Estimates, from a fitted model

For each compound: ML-estimated static dielectric constant; ML-estimated highest phonon frequency [cm^-1]; ML-estimated shear modulus [gigapascals]
Ba<sub>2</sub>Y<sub>0.96</sub>La<sub>0.04</sub>NbCe<sub>0.016</sub>O<sub>6.032</sub> (space group Fm-3m) is 45.0, 810, 81
Mg<sub>0.99</sub>Zn<sub>0.01</sub>O is 9.8, 450, 130
As<sub>5</sub>O<sub>12</sub>Pr<sub>3</sub> is 12.3, 780, 31.8
BaTiPt3O9 is 14.8, 750, 49.0
Zn<sub>0.14</sub>Mg<sub>0.86</sub>AsAgO<sub>4</sub> is 8.4, 900, 34.4
Cl<sub>3</sub>NdS<sub>3</sub>Sr<sub>3</sub> (space group P-1) is 12.0, 300, 24.5
Na<sub>0.99</sub>K<sub>0.01</sub>O<sub>3</sub> is 6.0, 1100, 12.0
As<sub>2</sub>NiO<sub>9</sub>Pb<sub>3</sub> is 24.7, 860, 34.0
Ni0.9Mn0.1O is 12.7, 500, 88
BaGe<sub>3</sub>HfO<sub>9</sub> is 9.3, 930, 43.7
K<sub>3</sub>La<sub>0.98</sub>Ce<sub>0.02</sub>P<sub>2</sub>O<sub>8</sub> is 9.6, 1100, 29.9
Pr2BaSnO6 (space group P21/c) is 20.2, 660, 60
Sr5Ta3SbTe15 is 27.0, 210, 15.3
Ba<sub>3</sub>ZnSb<sub>0.98</sub>Ta<sub>1.02</sub>S<sub>9</sub> is 21.4, 430, 21.0
K<sub>0.15</sub>Cs<sub>0.85</sub>TaO<sub>3</sub> is 272, 730, 65
La<sub>6</sub>O<sub>13</sub>Zn<sub>4</sub> is 26.7, 620, 56
CI5K is 7.0, 700, 4.10
Cs2CdSn is 13.5, 150, 6.2
Ca<sub>6</sub>Er<sub>2</sub>O<sub>17</sub>Ti<sub>4</sub> is 63, 780, 86
Mg9La6Cr2Ga2O24 is 18.4, 740, 76
Li<sub>2.2</sub>K<sub>0.8</sub>TaB<sub>0.076</sub>O<sub>4.115</sub> is 10.1, 960, 34.9
O<sub>5</sub>PbS<sub>16</sub>Tb is 9.3, 870, 10.2
CoMnDy2O6 is 16.4, 630, 74
EuO<sub>8</sub>RbS<sub>2</sub> is 7.9, 1200, 23.7
CaNi3Ti4O12 is 56, 770, 105
Sr<sub>0.72</sub>Ca<sub>0.28</sub>MnO<sub>3</sub> is 40.0, 700, 92
In<sub>2</sub>Mo<sub>2</sub>O<sub>13</sub>S<sub>2</sub> (space group P-1) is 10.1, 1200, 16.3
Be0.16Cu0.84O is 9.1, 760, 35.3
GeMoO<sub>6</sub>Pb is 30.7, 930, 35.9
MnNb2O7 is 27.2, 880, 74
Cl<sub>4</sub>Mo is 5.4, 450, 9.4
O<sub>15</sub>Pb<sub>3</sub>Te<sub>3</sub>W is 31.6, 870, 35.2